According to ML-r2SCAN+rVV10, glassy 75.3SnO<sub>2</sub>-18.6ZnO-3.1In<sub>2</sub>O<sub>3</sub>-3.1ZrO<sub>2</sub> (mol%) (remark: a learned potential made the glass) has a density of 6.5 g/cm^3.

According to ML-r2SCAN+rVV10, glassy Sb<sub>12</sub>Ga<sub>74</sub>Te<sub>14</sub> (remark: a learned potential made the glass) has a density of 5.6 g/cm^3.

According to ML-r2SCAN+rVV10, glassy Si<sub>0.57</sub>Al<sub>0.39</sub>Y<sub>0.04</sub>O<sub>1.087</sub>N<sub>0.466</sub> (remark: a learned potential made the glass) has a density of 2.9 g/cm^3.

According to ML-r2SCAN+rVV10, glassy 58.9TiO<sub>2</sub>-35.8ZnO-5.3Al<sub>2</sub>O<sub>3</sub> (mol%) (remark: a learned potential made the glass) has a density of 4.3 g/cm^3.

At the ML-r2SCAN+rVV10 level, glassy 89SiO<sub>2</sub>-6ZrO<sub>2</sub>-5BaO (mol%) (remark: a learned potential made the glass) shows a density of 2.6 g/cm^3.

According to ML-DFT (r2SCAN), melt-quenched amorphous Ca<sub>63</sub>Cu<sub>20</sub>Nb<sub>17</sub> (remark: a learned potential made the glass) has a density of 2.7 g/cm^3.

At the ML-r2SCAN+rVV10 level, amorphous Sn47Na22Ca20Zr11 oxide (remark: a learned potential made the glass) shows a density of 5.1 g/cm^3.

According to ML-r2SCAN+rVV10, amorphous Ge37Te42Se21 (remark: a learned potential made the glass) has a density of 5.1 g/cm^3.

According to ML-r2SCAN+rVV10, glassy 61.9SiO<sub>2</sub>-29B<sub>2</sub>O<sub>3</sub>-9TiO<sub>2</sub> (mol%) (remark: a learned potential made the glass) has a density of 2.1 g/cm^3.

At the ML-r2SCAN+rVV10 level, amorphous Hf74C26 oxynitride with 65% N (remark: a learned potential made the glass) shows a density of 9.0 g/cm^3.

According to ML-DFT (r2SCAN), melt-quenched amorphous W<sub>50</sub>Al<sub>27</sub>Ni<sub>23</sub> (remark: a learned potential made the glass) has a density of 13.0 g/cm^3.

At the ML-r2SCAN+rVV10 level, glassy In<sub>8</sub>Se<sub>90</sub>S<sub>2</sub> (remark: a learned potential made the glass) shows a density of 4.4 g/cm^3.

According to ML-r2SCAN+rVV10, amorphous C73Hf27 oxynitride with 22% N (remark: a learned potential made the glass) has a density of 5.1 g/cm^3.

At the ML-r2SCAN+rVV10 level, amorphous Ge13N14Sn8Te65 (remark: a learned potential made the glass) shows a density of 5.4 g/cm^3.

According to ML-r2SCAN+rVV10, glassy 64.9TiO<sub>2</sub>-31.1Ta<sub>2</sub>O<sub>5</sub>-4.1Bi<sub>2</sub>O<sub>3</sub> (mol%) (remark: a learned potential made the glass) has a density of 6.2 g/cm^3.

At the ML-r2SCAN+rVV10 level, amorphous N45Sc35Ta20 oxide (remark: a learned potential made the glass) shows a density of 4.8 g/cm^3.